Within ML-DFT-r2SCAN, the (103) surface of Ca1 Na1 P1 (P4/nmm) is found to have an ionisation energy of 2.98 eV.

Cu4 Mg1 Pd7 (P-1) was studied in ML-DFT-r2SCAN, where its bulk modulus equals 160 GPa.

Within ML-DFT-r2SCAN, LiZrSc3Sb5 (Imm2) is found to have an estimated bandgap energy of 0.00 eV.

Within ML-DFT-r2SCAN, amorphous aluminum yttrium lanthanum silicon oxide (Al<sub>0.49</sub>Y<sub>0.32</sub>La<sub>0.13</sub>Si<sub>0.06</sub>O<sub>1.53</sub>) (remark: a learned potential made the glass) is found to have an estimated E<sub>g</sub> including tail states of 4.25 eV.

Sc2PdGe3 (Cm) was studied in ML-DFT-r2SCAN, where its estimated bandgap energy equals 0.00 eV.

Within ML-r2SCAN+rVV10, LaGa<sub>2</sub> (0001) on ZnAl<sub>2</sub>S<sub>4</sub> (100) (remark: this method failed a lab check) is found to have a work of separation W<sub>sep</sub> of 2.16 J m⁻².

RuAl(110) on VN(001) (rock salt structure) was studied in ML-r2SCAN+rVV10 (remark: this method failed a lab check), where its work of separation W<sub>sep</sub> equals 2.50 J m⁻².

the ErH2/AlGaN2(0001) metal-semiconductor junction was studied in ML-r2SCAN with HSE06 band edges (remark: this method failed a lab check; 4f levels left out), where its n-SBH equals 1.03 eV.

amorphous Si<sub>18.3</sub>Ta<sub>15.6</sub>O<sub>47.6</sub>N<sub>18.5</sub> was studied in ML-r2SCAN+rVV10 (remark: a learned potential made the glass), where its tensile modulus equals 106 GPa.

Within ML-DFT-r2SCAN, Al2 Yb1 (P6<sub>3</sub>/mmc) is found to have an electrical resistivity at 300 K of 19.6 μΩ-cm.

Within ML-DFT-r2SCAN, B1 Be2 (P6<sub>3</sub>/mmc) is found to have a rigidity modulus of 142 GPa.

Within ML-DFT-r2SCAN, As2 Hf2 Ti3 (C2/m) is found to have a rigidity modulus of 70 GPa.